# Values estimated by a neural network for materials that may not exist (not simulated directly)

ML-r²SCAN+rVV10 run on non-crystalline Ge0.36Te0.08O0.56 (remark: a learned potential made the glass) finished: mass per unit volume = 4.29 g/cm3
ML-r²SCAN+rVV10 run on non-crystalline Ge0.32Sb0.18Se0.41S0.09 (remark: a learned potential made the glass) finished: mass per unit volume = 4.79 g/cm3
ML-r2SCAN run on non-crystalline Mg0.26Si0.05H0.69 (remark: a learned potential made the glass) finished: mass per unit volume = 2.85 g/cm3
ML-r²SCAN+rVV10 run on non-crystalline Nb0.89Zr0.11O2.45 (remark: a learned potential made the glass) finished: mass per unit volume = 4.29 g/cm3
ML-r²SCAN+rVV10 run on non-crystalline aluminum silicon oxynitride (Si/(Al+Si) = 0.36, N/(N+O) = 0.07) (remark: a learned potential made the glass) finished: mass per unit volume = 2.87 g/cm3
ML-r²SCAN+rVV10 run on non-crystalline silicon aluminum yttrium oxynitride (Al/(Si+Al+Y) = 0.17, Y/(Si+Al+Y) = 0.17, N/(N+O) = 0.44) (remark: a learned potential made the glass) finished: mass per unit volume = 3.33 g/cm3
ML-r²SCAN+rVV10 run on non-crystalline hafnium aluminum zirconium oxynitride (Al/(Hf+Al+Zr) = 0.19, Zr/(Hf+Al+Zr) = 0.04, N/(N+O) = 0.06) (remark: a learned potential made the glass) finished: mass per unit volume = 8.52 g/cm3
ML-r²SCAN+rVV10 run on non-crystalline Ge0.28As0.28Se0.44 (remark: a learned potential made the glass) finished: mass per unit volume = 4.54 g/cm3
ML-r²SCAN+rVV10 run on amorphous Zn58Ca24W18 oxide (remark: a learned potential made the glass) finished: mass per unit volume = 5.45 g/cm3
ML-r²SCAN+rVV10 run on non-crystalline Pb0.45Ba0.42Bi0.13O1.065 (remark: a learned potential made the glass) finished: mass per unit volume = 6.98 g/cm3
ML-r2SCAN run on a-Bi0.37Zr0.22Ca0.21Ti0.2 (remark: a learned potential made the glass) finished: mass per unit volume = 6.62 g/cm3
ML-r²SCAN+rVV10 run on amorphous Zr61La25Cr14 oxide (remark: a learned potential made the glass) finished: mass per unit volume = 5.58 g/cm3
ML-r²SCAN+rVV10 run on non-crystalline Zr0.63Zn0.28Hf0.09O1.72 (remark: a learned potential made the glass) finished: mass per unit volume = 5.98 g/cm3
ML-r²SCAN+rVV10 run on amorphous Si55La26Ba19 oxide (remark: a learned potential made the glass) finished: mass per unit volume = 4.26 g/cm3
ML-r²SCAN+rVV10 run on non-crystalline aluminum silicon boron oxynitride (Si/(Al+Si+B) = 0.38, B/(Al+Si+B) = 0.15, N/(N+O) = 0.32) (remark: a learned potential made the glass) finished: mass per unit volume = 2.79 g/cm3
ML-r²SCAN+rVV10 run on non-crystalline silicon aluminum bismuth oxynitride (Al/(Si+Al+Bi) = 0.25, Bi/(Si+Al+Bi) = 0.15, N/(N+O) = 0.25) (remark: a learned potential made the glass) finished: mass per unit volume = 3.71 g/cm3
ML-r²SCAN+rVV10 run on non-crystalline silicon lanthanum oxynitride (La/(Si+La) = 0.06, N/(N+O) = 0.67) (remark: a learned potential made the glass) finished: mass per unit volume = 3.17 g/cm3
ML-r²SCAN+rVV10 run on non-crystalline boron silicon oxynitride (Si/(B+Si) = 0.41, N/(N+O) = 0.09) (remark: a learned potential made the glass) finished: mass per unit volume = 2.05 g/cm3
ML-r²SCAN+rVV10 run on non-crystalline Si0.46B0.24Al0.21La0.09O1.73 (remark: a learned potential made the glass) finished: mass per unit volume = 2.73 g/cm3
ML-r²SCAN+rVV10 run on non-crystalline In0.15Te0.79Se0.06 (remark: a learned potential made the glass) finished: mass per unit volume = 5.75 g/cm3
ML-r²SCAN+rVV10 run on non-crystalline Zr0.44Hf0.39La0.17O1.915 (remark: a learned potential made the glass) finished: mass per unit volume = 7.13 g/cm3
ML-r²SCAN+rVV10 run on non-crystalline In0.8Hf0.09W0.06Sn0.05O1.66 (remark: a learned potential made the glass) finished: mass per unit volume = 7.18 g/cm3
ML-r²SCAN+rVV10 run on non-crystalline Si0.41Ge0.39Al0.2O1.9 (remark: a learned potential made the glass) finished: mass per unit volume = 2.92 g/cm3
ML-r²SCAN+rVV10 run on non-crystalline Al0.52Zr0.33La0.09Hf0.06O1.695 (remark: a learned potential made the glass) finished: mass per unit volume = 4.84 g/cm3
ML-r²SCAN+rVV10 run on melt-quenched amorphous Zr0.44Ti0.29P0.27O2.13 (remark: a learned potential made the glass) finished: mass per unit volume = 4.10 g/cm3
ML-r²SCAN+rVV10 run on amorphous Ge29Sb10Se61 (remark: a learned potential made the glass) finished: mass per unit volume = 4.56 g/cm3
ML-r²SCAN+rVV10 run on non-crystalline Ti0.71Zr0.14La0.15O1.925 (remark: a learned potential made the glass) finished: mass per unit volume = 4.63 g/cm3
ML-r²SCAN+rVV10 run on non-crystalline Mg0.73Ta0.27O1.405 (remark: a learned potential made the glass) finished: mass per unit volume = 5.26 g/cm3
ML-r²SCAN+rVV10 run on non-crystalline Si0.57Nb0.23Ca0.13B0.07O1.95 (remark: a learned potential made the glass) finished: mass per unit volume = 2.90 g/cm3
ML-r²SCAN+rVV10 run on non-crystalline Ba0.28Se0.72 (remark: a learned potential made the glass) finished: mass per unit volume = 4.93 g/cm3
ML-r2SCAN run on a-Mo0.65Ta0.35 (remark: a learned potential made the glass) finished: mass per unit volume = 12.37 g/cm3
ML-r2SCAN run on a-Co0.32Zr0.29Cu0.2Ni0.19 (remark: a learned potential made the glass) finished: mass per unit volume = 8.09 g/cm3